# Estimates from a network trained on simulations for known or invented materials (not simulated directly)

crystal, symmetry, theory, largest longitudinal d [pC/N]
Li4Be3(PO4)3F, P-43n, ML-DFT (r2SCAN), 0.9
BaP₁₀, Cmc2₁, ML-DFT (r2SCAN), 6.5
SrAu₂F₈, I422, ML-DFT (r2SCAN), 0.0
LaIn₅Te₄Se₄, P-42m, ML-r2SCAN+rVV10 and r2SCAN, 6.0